Predictions of a model fitted to DFT for real and hypothetical materials (not calculations)

formula	space group	system	theory	remark	result
In (001) contact to ML SnS₂	-	-	ML-r2SCAN+rVV10 with HSE06 band edges	this method failed a lab check	n-type SBH 0.2 eV
BaTaF7	Pa-3	Tm on Ba's site, in the growth that favours it most	ML-r2SCAN with HSE06 band edges	further charges may be stable	ΔHf (EF = E_VBM + Eg/2) -1.0 eV